Estimates for ideal, clean interfaces

Pm-3m TiRu(111) on Pm-3m Fe4N(110) by ML-estimated r2SCAN+rVV10 -> separation work 4.58 J/m2